# Estimates from a network trained on simulations for known or invented materials

ML-r2SCAN+rVV10 predicts that Cs2Rb3KCl6 (space group C2/m) has a mean electron effective mass of 0.43 m_e.
ML-r2SCAN+rVV10 gives 1L TiS3 in contact with WSi2(110) a unrelaxed work of separation of 1.90 J/m².
ML-r2SCAN gives an In3Bi2Sb7Te2O24(010) slab (space group Cc) an ionization energy of 6.03 eV.
ML-r2SCAN with HSE06 band edges predicts that a Mg_i center in LaSeF (space group P63/mmc) (in the growth that favours it most) (remark: further charges may be stable) has a formation energy with Fermi level in mid gap of 0.54 eV.
ML-HSE06 predicts that In2SnSiP4 (space group Fmm2) has a predicted band gap of 0.39 eV.
ML-r2SCAN+rVV10 predicts that 1L WSSe (Se side down) in contact with Al(111) has a unrelaxed work of separation of 0.38 J/m².
ML-r2SCAN predicts that a neutral Vac_Rh center in RhSbSn (space group P213) (Rh-rich) has a formation energy of 2.15 eV.
ML-HSE06 + spin-orbit coupling predicts that the AlAs–Al0.9375Ga0.0625As0.9375Sb0.0625 heterointerface, (001) orientation, at the in-plane lattice constant of GaAs (remark: this method failed a lab check) has a hole barrier from the first layer into the second of -0.21 eV.
ML-r2SCAN gives Ca2ZrTe3 (space group Cmmm) a formation energy of -1.49 eV/atom.
ML-HSE06 gives a P_Se center in InGaSe5 (space group Cc) (remark: further charges may be stable) a transition level above valence band (+1/0) of 0.39 eV.
ML-r2SCAN+rVV10 predicts that amorphous Ti18Sb9Se73 (remark: a learned potential made the glass) has a formation energy of -0.53 eV/atom.
ML-r2SCAN predicts that CrP4 (space group C2/c) (remark: without LO-TO splitting) has a highest zone-center phonon frequency of 506 cm-1.